Machine-learning estimates, not calculations

crystal  symmetry  case  method  result
bixbyite In2O3  Ia-3  Ni on In's site next to a vacancy of O  surrogate HSE  binding energy (positive if they attract) (between neutral defects) 2.73 eV
monoclinic hafnium dioxide  #14  Te-for-O substitution next to the H interstitial (Te(O)–H(i))  ML-HSE  binding energy (positive if they attract) (between neutral defects) 0.61 eV
CuAu-I ordered In0.5Ga0.5As  #115  Ta-for-Ga substitution next to a Ti-for-In substitution (TaGa–TiIn), ordered alloy phase  surrogate HSE  binding energy (positive if they attract) (Ta_Ga(0) + Ti_In(+1) → Ta_Ga–Ti_In(+1)) 0.1 eV
β-Ga2O3  C2/m  C on O's site next to Sc on Ga's site  ML-predicted HSE  binding energy (positive if they attract) (Fermi level at mid-gap) -0.48 eV
α-quartz silicon dioxide  #154  P-for-Si substitution next to the K interstitial (P(Si)–K(i))  ML-HSE  binding energy (positive if they attract) (P_Si(+1) + K_i(+1) → P_Si–K_i(+2)) -1.16 eV
4H-carborundum  #186  Be-for-Si substitution next to a Ga-for-C substitution (BeSi–GaC)  ML-estimated HSE  binding energy (positive if they attract) (Be_Si(0) + Ga_C(+2) → Be_Si–Ga_C(+2)) 2.95 eV
cubic diamond (carbon)  -  Li at a substitutional site next to Sn at a substitutional site (LiC–SnC)  estimated HSE  binding energy (positive if they attract) (between neutral defects) 5.44 eV
gallium(III) arsenide (GaAs)  -  As-on-Ga antisite defect next to the Ni interstitial (As(Ga)–Ni(i))  ML-HSE  binding energy (positive if they attract) (between neutral defects) 0.51 eV